1. InAlN (In fraction 0.1875)/GaN heterostructure, coherently strained to (0001)-oriented Al0.1875Ga0.8125N: ML-HSE06 + SOC (remark: this method failed a lab check) valence band offset of the first layer with respect to the second layer -0.3 eV
2. AlGaAs (Al fraction 0.3125)/AlGaAs (Al fraction 0.125) heterostructure, coherently strained to (110)-oriented GaAs: ML-HSE06 + SOC (remark: this method failed a lab check) valence band offset of the first layer with respect to the second layer -0.1 eV
3. GaAsSb (Sb fraction 0.8125)/GaAsSb (Sb fraction 0.9375) heterostructure, coherently strained to (001)-oriented InP: ML-HSE06 + SOC (remark: this method failed a lab check) valence band offset of the first layer with respect to the second layer -0.1 eV
4. In0.6875Ga0.3125As0.5P0.5/ZnCdTe (Zn fraction 0.8125) heterostructure, coherently strained to (001)-oriented In0.625Al0.375As: ML-HSE06 + SOC (remark: this method failed a lab check) valence band offset of the first layer with respect to the second layer -0.3 eV
5. ZnSTe (Te fraction 0.8125)/AlAsSb (Sb fraction 0.4375) heterostructure, coherently strained to (001)-oriented GaSb: ML-HSE06 + SOC (remark: this method failed a lab check) valence band offset of the first layer with respect to the second layer -0.2 eV
6. AlAs/In0.5625Al0.4375As0.75P0.25 heterostructure, coherently strained to (001)-oriented GaAs: ML-HSE06 + SOC (remark: this method failed a lab check) valence band offset of the first layer with respect to the second layer -0.4 eV
7. Zn0.4375Cd0.5625Se0.75Te0.25/AlAsSb (Sb fraction 0.625) heterostructure, coherently strained to (001)-oriented InAs: ML-HSE06 + SOC (remark: this method failed a lab check) valence band offset of the first layer with respect to the second layer -0.7 eV
8. In0.0625Al0.5Ga0.4375As/GaAs heterostructure, coherently strained to (001)-oriented GaP: ML-HSE06 + SOC (remark: this method failed a lab check) valence band offset of the first layer with respect to the second layer -0.3 eV
9. In0.0625Al0.1875Ga0.75N/InAlN (In fraction 0.375) heterostructure, coherently strained to (0001)-oriented GaN: ML-HSE06 + SOC (remark: this method failed a lab check) valence band offset of the first layer with respect to the second layer -0.1 eV
10. ZnS0.4375Te0.5625/ZnSe on Si0.95Ge0.05(110): ML-HSE06 + SOC (remark: this method failed a lab check) valence band offset of the first layer with respect to the second layer 0.7 eV
11. ZnO/InAlN (In fraction 0.3125) heterostructure, coherently strained to (0001)-oriented GaN: ML-HSE06 + SOC (remark: this method failed a lab check) valence band offset of the first layer with respect to the second layer 0.1 eV
12. GaAsP (P fraction 0.0625)/Al0.1875Ga0.8125As0.9375Sb0.0625 heterostructure, coherently strained to (110)-oriented GaAs: ML-HSE06 + SOC (remark: this method failed a lab check) valence band offset of the first layer with respect to the second layer 0.0 eV
13. HgCdS (Hg fraction 0.5625)/AlAs heterostructure, coherently strained to (001)-oriented Zn0.5Cd0.5Se: ML-HSE06 + SOC (remark: this method failed a lab check) valence band offset of the first layer with respect to the second layer -0.5 eV
14. CdSe/CdMgTe (Cd fraction 0.9375) heterostructure, coherently strained to (001)-oriented CdTe: ML-HSE06 + SOC (remark: this method failed a lab check) valence band offset of the first layer with respect to the second layer -0.4 eV
15. In0.5Al0.5As0.875Sb0.125/In0.25Al0.0625Ga0.6875As heterostructure, coherently strained to (001)-oriented InAs: ML-HSE06 + SOC (remark: this method failed a lab check) valence band offset of the first layer with respect to the second layer -0.2 eV
16. GaAs/In0.125Ga0.875As0.875P0.125 heterostructure, coherently strained to (001)-oriented GaP: ML-HSE06 + SOC (remark: this method failed a lab check) valence band offset of the first layer with respect to the second layer 0.0 eV
17. In0.5625Ga0.4375As0.25Sb0.75/In0.125Al0.875As0.125Sb0.875 heterostructure, coherently strained to (001)-oriented GaSb: ML-HSE06 + SOC (remark: this method failed a lab check) valence band offset of the first layer with respect to the second layer 0.4 eV
18. InGaAs (In fraction 0.5625)/SiGe (Ge fraction 0.5) heterostructure, coherently strained to (110)-oriented Ge: ML-HSE06 + SOC (remark: this method failed a lab check) valence band offset of the first layer with respect to the second layer 0.0 eV
19. InAsP (P fraction 0.5)/InAsP (P fraction 0.125) heterostructure, coherently strained to (001)-oriented AlSb: ML-HSE06 + SOC (remark: this method failed a lab check) valence band offset of the first layer with respect to the second layer -0.1 eV
20. In0.0625Al0.5Ga0.4375As/InAlAs (In fraction 0.4375) heterostructure, coherently strained to (001)-oriented InP: ML-HSE06 + SOC (remark: this method failed a lab check) valence band offset of the first layer with respect to the second layer 0.2 eV
21. InAs/ZnSe on GaAs0.1875P0.8125(110): ML-HSE06 + SOC (remark: this method failed a lab check) valence band offset of the first layer with respect to the second layer 1.4 eV
22. InAlAs (In fraction 0.25)/In0.25Al0.5625Ga0.1875As heterostructure, coherently strained to (001)-oriented GaAs: ML-HSE06 + SOC (remark: this method failed a lab check) valence band offset of the first layer with respect to the second layer -0.1 eV
23. In0.875Al0.125As0.6875P0.3125/InGaAs (In fraction 0.625) heterostructure, coherently strained to (001)-oriented Al0.4375Ga0.5625Sb: ML-HSE06 + SOC (remark: this method failed a lab check) valence band offset of the first layer with respect to the second layer -0.2 eV
24. ZnMgSe (Zn fraction 0.75)/AlGaP (Al fraction 0.1875) heterostructure, coherently strained to (001)-oriented GaAs: ML-HSE06 + SOC (remark: this method failed a lab check) valence band offset of the first layer with respect to the second layer -0.7 eV